- CaB2C2 (I4/mcm), B on C's site, in the growth that favours it most: ML-r2SCAN with HSE06 band edges (remark: further charges may be stable) midgap formation energy 2.2 eV
- Zn2CaSrAs3 (C2/m, No. 12), H interstitial: an ML model of the study of a defect (r2SCAN, against HSE06's band edges) (remark: further charges may be stable) defect formation energy at mid-gap under the most favorable growth conditions 1.3 eV
- ordered CuInTe1.5S0.5 (C2, No. 5), Mn at the Cu position: ML-HSE (remark: further charges may be stable) (+1/0) defect level above the top of the valence band 1.0 eV
- Zn2Au4Sr (I4/mmm, No. 139): ML-PBEsol+SOC electron-phonon resistivity at 300 K 19 μΩ-cm